Surrogate-model predictions

- 4H-SiC, Be_Si-W_Si complex: estimated HSE06 binding energy (positive if they attract) (Be_Si(-1) + W_Si(+2) → Be_Si–W_Si(+1)) 1.16 eV
- wurtzite AlN, substitutional As on the Al sublattice next to an Y_Al substitution: ML-HSE06 binding energy when E_F lies at mid-gap 0.19 eV
- hafnon, HfSiO4, single Si interstitial paired with a single K interstitial at nearest-neighbour distance: surrogate HSE06 binding energy (positive if they attract) (K_i(+1) + Si_i(0) → K_i–Si_i(+1)) 0.73 eV
- HfO2 [Pca21], Se on O's site next to interstitial vanadium (V, which isn't a vacancy): ML-predicted HSE association energy (neutral defects, isolated defects minus complex) 0.49 eV
- wurtzite GaN, complex of yttrium in place of one gallium atom and an extra, interstitial copper atom: ML-HSE06 Fermi-level-dependent binding energy at the conduction band's bottom 0.43 eV
- α-Al2O3, 1NN complex of a single Si atom replacing O with Re substituting for Al: estimated HSE06 binding energy associated with Re_Al(+2) + Si_O(+4) → Re_Al–Si_O(+6) -1.77 eV
- 2H-WSe2 [P63/mmc], single Nb atom replacing W and the Sc_W substitutional defect side by side: estimated HSE06 fixed-charge binding energy (q = -1) 0.07 eV
- α-quartz SiO2 [P3221], Re substituting for Si beside I substituting for O: surrogate HSE06 E_B (neutral) 2.27 eV